Surrogate-model predictions

formula & symmetry & case & theory & result \\
\hline
4H-SiC & P6$_3$mc & pair made of substitutional Ca on the Si site and substitutional O on the C site & ML-hybrid DFT (HSE06) & complex binding energy (energy released on pairing) for Ca$_{\mathrm{Si}}^{2-}$ + O$_{\mathrm{C}}^{+}$ -> (Ca$_{\mathrm{Si}}$–O$_{\mathrm{C}}$)$^{-}$ 3 eV \\
monoclinic Ga$_2$O$_3$ & - & pair made of substitutional Lu on the Ga site and substitutional W on the Ga site & ML-predicted hybrid DFT (HSE06) & complex binding energy (energy released on pairing) for neutral defects 0.06 eV \\
polar orthorhombic HfO$_2$ & Pca2$_1$ & pair made of substitutional Si on the Hf site and interstitial Na & estimated hybrid DFT (HSE06) & complex binding energy (energy released on pairing) for Si$_{\mathrm{Hf}}^{2-}$ + Na$_{\mathrm{i}}^{+}$ -> (Si$_{\mathrm{Hf}}$–Na$_{\mathrm{i}}$)$^{-}$ 1.11 eV \\
2H-WSe2 & P63/mmc & La on W's site next to interstitial H & estimated hybrid DFT (HSE06) & complex binding energy (energy released on pairing) for La$_{\mathrm{W}}^{2-}$ + H$_{\mathrm{i}}^{+}$ -> (La$_{\mathrm{W}}$–H$_{\mathrm{i}}$)$^{-}$ 1.19 eV \\
wurtzite ZnO & - & pair made of substitutional Br on the O site and substitutional Fe on the Zn site & estimated hybrid DFT (HSE06) & complex binding energy (energy released on pairing) for neutral defects 0.15 eV \\
w-AlN & - & pair made of substitutional Sc on the Al site and interstitial Na & ML-hybrid DFT (HSE06) & complex binding energy (energy released on pairing) for Sc$_{\mathrm{Al}}^{0}$ + Na$_{\mathrm{i}}^{+}$ -> (Sc$_{\mathrm{Al}}$–Na$_{\mathrm{i}}$)$^{+}$ 0.17 eV \\
cubic GaAs & - & pair made of substitutional O on the As site and interstitial N & surrogate hybrid DFT (HSE06) & complex binding energy (energy released on pairing) for E$_F$ at the VBM 0.77 eV \\
wurtzite GaN & - & pair made of substitutional S on the N site and substitutional Ti on the Ga site & ML-estimated hybrid DFT (HSE06) & complex binding energy (energy released on pairing) for E$_F$ at midgap -0.55 eV \\
ordered Hf$_{0.5}$Zr$_{0.5}$O$_2$ & Pc & pair made of substitutional N on the O site and the O self-interstitial, atomically ordered alloy & surrogate hybrid DFT (HSE06) & complex binding energy (energy released on pairing) for E$_F$ at midgap -0.02 eV \\
zincblende InP & - & pair made of substitutional Ge on the In site and substitutional Si on the In site & surrogate hybrid DFT (HSE06) & complex binding energy (energy released on pairing) for neutral defects -0.34 eV \\
hafnon (HfSiO$_4$) & - & pair made of substitutional C on the Si site and substitutional La on the Hf site & estimated hybrid DFT (HSE06) & complex binding energy (energy released on pairing) for C$_{\mathrm{Si}}^{+}$ + La$_{\mathrm{Hf}}^{0}$ -> (C$_{\mathrm{Si}}$–La$_{\mathrm{Hf}}$)$^{+}$ 1.07 eV \\
cubic Sc2O3 & Ia-3 & Zn on Sc's site next to interstitial Ni & estimated hybrid DFT (HSE06) & complex binding energy (energy released on pairing) for Zn$_{\mathrm{Sc}}^{-}$ + Ni$_{\mathrm{i}}^{+}$ -> (Zn$_{\mathrm{Sc}}$–Ni$_{\mathrm{i}}$)$^{0}$ 0.98 eV \\